Throughout this document, values are a machine-learned model's estimates of what the named functional would produce, not calculations or measurements. Some random noise has been added.

With surrogate r2SCAN, the energy of segregation (dopant at the optimal interface site minus dopant in the semiconductor) for the V3Ge/Ge(110) heterointerface hosting P on the Ge sublattice (remark: an idealized interface) is -1.93 eV.
Q: What is the surrogate r2SCAN interface segregation energy (referenced to the dopant inside the semiconductor, negative if the best interface site attracts it) for the Pt/Ge(001) interface with an interstitial Mn atom (remark: an idealized interface)? A: about -1.85 eV.
With the surrogate r2SCAN functional, the relaxed work of separation for Ru(0001) on B-ended aluminium diboride-type ZrB2(0001) with H at a dose of 1.2e15 cm^-2 between them (remark: not checked against measurements) works out to about 1.44 J/m².
Entry for the first-neighbour pair formed by the O-on-Ge substitution and N on the Ge sublattice in SiGe: surrogate HSE06 pair binding energy (neutral charge states, negative if unbound) = 0.7 eV.
With surrogate HSE06, the neutral binding energy (referenced to the two isolated neutral defects, positive if pairing is favoured) for a pair of adjacent defects in SiGe (F-43m) comprising Sr occupying one Ge site and Ni substituting for Ge is about 1.33 eV.
Using surrogate HSE06, we find that the sequential binding energy (energy with which the preformed neutral cluster holds one further neutral interstitial) for interstitial O attached to a monovacancy with three N substituted in its first shell in Ge is 0.6 eV.
Within the surrogate r2SCAN approximation, the relaxed work of separation for K(110) on LaB6(111) (calcium hexaboride structure) with a sheet density of 1.2e15 B atoms per cm² trapped beneath the film (remark: not checked against measurements) takes the value 1.6 J/m2.
The work of separation obtained with surrogate r2SCAN+rVV10 for the Ti(0001)/ScN(001) (rock salt structure) interface with 8.9 Mg atoms per square nanometre (remark: this method failed its lab check) is 1.64 J/m2.
[surrogate r2SCAN] The dopant segregation energy (positive if the dopant prefers the semiconductor interior to every interface site) for an extra Al atom between lattice sites at the interface of Nb3Ge on Si(111) (remark: an idealized interface) is -2.8 eV.
Q: What is the surrogate HSE06 binding energy (energy released when two neutral defects form a neutral pair) for the Cr interstitial and the Ru interstitial side by side in silicon? A: 0.9 eV.
For one Zn atom in place of a host Si atom at the boundary between Si(111) and a film of Zr2Cu (relaxed from COD 1524981) (remark: an idealized interface), surrogate r2SCAN gives the interfacial segregation energy (energy at the preferred interface site, taking the semiconductor interior as zero) as about -1.6 eV.
Here the dopant segregation energy (positive if the dopant prefers the semiconductor interior to every interface site) for a single vanadium interstitial at an interface site in the amorphous In0.8Nb0.2O1.7/Si(001) stack (remark: an idealized interface; a learned potential made the glass) is given by surrogate r2SCAN as -0.9 eV.
In the case of one Ru atom in an interstitial position located at the Si(111)/Gd5Si3 boundary (remark: an idealized interface), the bulk-to-interface segregation energy from surrogate r2SCAN is -2.4 eV.
